Machine-learning estimates, not calculations

compound; method; remark; work of interfacial separation [J m⁻²]
TaB2 (10-12)/TaO2 (110) stack; ML-estimated r2SCAN+rVV10; -; 2.07
Pm-3m SrTl(111) on P213 PdGa(100); ML-estimated r2SCAN+rVV10; -; 1.74
KF (100)/Sb2Se3 (100) stack; ML-estimated r2SCAN+rVV10; -; 0.18
Ru (0001)/TlBr (110) stack; ML-estimated r2SCAN+rVV10; this method failed a lab check: work of separation; 1.05